{"formula": "triclinic CoSb2Se2O4F12", "sg": "P-1", "xc": "ML-r²SCAN+U+rVV10", "predicted band gap with spin-orbit coupling [eV]": 3.15}
{"formula": "MgRhGe", "sg": "I4mm", "xc": "ML-r2SCAN", "predicted band gap with spin-orbit coupling [eV]": 0.00}